Learned estimates of DFT results for known or invented materials

[ML-r²SCAN+rVV10] GaRh3O6 (R3, #146): mass per unit volume = 7.73 g/cc
[ML-r²SCAN+U] FeV(AsO4)2F2 (P21): mass per unit volume = 3.96 g/cc
[ML-r²SCAN] Sn3RhHg (Cmmm, #65): mass per unit volume = 9.2 g/cc
[ML-r²SCAN] Sn4Zn2Ba3 (C2, #5): mass per unit volume = 5.73 g/cc
[ML-r²SCAN+rVV10] Gd3O2Se2F (Fmmm, #69): mass per unit volume = 7.54 g/cc
[ML-HSEsol] ZrHf2Ge3O12 (P4_2/mnm, #136): mass per unit volume = 7.28 g/cc
[ML-r²SCAN] Mo2NaRb3O8 (P-3m1, #164): mass per unit volume = 3.84 g/cc
[ML-r²SCAN+rVV10] Bi2Pd2Ni (P-1, #2): mass per unit volume = 11.9 g/cc
[ML-r²SCAN] RhCd2O4 (Pbam, #55): mass per unit volume = 7.61 g/cc
[ML-r²SCAN+U] Li8U12TiTe12W3Se36 (P-1, #2): mass per unit volume = 6.50 g/cc
[ML-r²SCAN] F2Rh9Ni (P4/mmm, #123): mass per unit volume = 10.7 g/cc
[ML-r²SCAN] Sn4F6O19 (I23, #197): mass per unit volume = 3.71 g/cc